Calculated results with some random noise added

monoclinic HfO2 [#14], (S_O–Zr_Hf) defect complex by approximate HSE06 hybrid DFT → binding energy (positive if they attract) (S_O(+2) + Zr_Hf(0) → S_O–Zr_Hf(+2)) -0.03 eV
4H-SiC, complex of C-site Cl and Si-site vanadium by approximate HSE06 hybrid DFT → binding energy (positive if they attract) (Cl_C(+1) + vanadium_Si(-1) → Cl_C–vanadium_Si(0)) 1.46 eV
wurtzite GaN [P63mc], O on N's site next to interstitial N by approximate HSE06 hybrid DFT (remark: the host may rearrange around O_N–N_i(+1)) → transition level above valence band (+1/0) 1.05 eV